Rough figures, taken from calculations and perturbed at random.

Approximate hybrid DFT (HSE06) | V$_{O}$-mediated C$_{O}$ diffusion in zircon-type ZrSiO$_{4}$ (-2 charge state) | energy of the highest-lying transition state in which the impurity atom moves | 4.0 eV
Approximate DFT (r2SCAN) puts the energy of the highest-lying transition state in which the impurity atom moves for V$_{Co}$-mediated Au$_{Co}$ diffusion in hcp Co at 0.8 eV.
If approximate hybrid DFT (HSE06) is used for V$_{O}$-mediated N$_{O}$ diffusion in rutile GeO$_{2}$ (+1 charge state), the resulting energy of the highest-lying transition state in which the impurity atom moves is 2.83 eV.
Within approximate DFT (r2SCAN), the energy of the highest-lying transition state in which the impurity atom moves for Zn migration by the vacancy mechanism in Ga2O3 (C2/m, β-phase, on Ga's site, paired with a vacancy of Ga, charge -4) (remark: The guest and the vacancy have formal charges of one sign, so they may repel, and be kept together only by the definition) comes to about 1.12 eV.
For V$_{Ge}$-mediated Sn$_{Ge}$ diffusion in rutile GeO$_{2}$ (-4 charge state), the approximate hybrid DFT (HSE06) energy of the highest-lying transition state in which the impurity atom moves is 2.87 eV.
